Approximate values from a learned model for materials that may not exist

At the ML model of the study of adsorption in HSE06+D4 (starting from r2SCAN's structures) level, CuZn$_{3}$O$_{3}$(100) surface (space group Pmm2) shows a ΔE$_{ads}$(CO) at the HSE06-D4 level of -0.86 eV.